Task: estimate the ML-r2SCAN+rVV10 with HSE06 band edges result for a BeF₂(101̄0) [P3₁21]/CuInSe₂(110) [I4̄2d] stack.
Answer: hole barrier from BeF₂ into CuInSe₂ -6.22 eV

Q: What does ML-r2SCAN+rVV10 with HSE06 band edges give for a NaCl(100) [Fm3̄m]/XeIF₇(001) [I4/m] stack?
A: The hole barrier from NaCl into XeIF₇ is 2.66 eV.

Task: estimate the ML-r2SCAN+rVV10 with HSE06 band edges result for Fdd2 Au2O3(100) on Pnma Ca3AsN(110).
Answer: hole barrier from Au₂O₃ into Ca₃AsN -1.29 eV

Q: What does ML-r2SCAN+rVV10 with HSE06 band edges give for a TlErS₂(0001) [R3̄m]/GeF₂(101) [P2₁2₁2₁] stack (remark: 4f levels left out)?
A: The hole barrier from TlErS₂ into GeF₂ is 2.90 eV.

Task: estimate the ML-r2SCAN+rVV10 with HSE06 band edges result for Pa-3 MgTe2(110) on I41/amd ZrSiO4(100).
Answer: hole barrier from MgTe₂ into ZrSiO₄ 4.05 eV

Task: estimate the ML-r2SCAN+rVV10 with HSE06 band edges result for a Cs₂Se₃(010) [Cmc2₁]/AgAlS₂(101) [I4̄2d] stack.
Answer: hole barrier from Cs₂Se₃ into AgAlS₂ 1.03 eV

Q: What does ML-r2SCAN+rVV10 with HSE06 band edges give for a CaWO₄(101) [I4₁/a]/AlGaN₂(010) [Pmc2₁] [wurtzite (10-10)] stack?
A: The hole barrier from CaWO₄ into AlGaN₂ is -1.71 eV.

Q: What does ML-r2SCAN+rVV10 with HSE06 band edges give for a KTaO₃(100) [Pm3̄m]/AgAuF₄(110) [I4/mcm] stack?
A: The hole barrier from KTaO₃ into AgAuF₄ is -0.11 eV.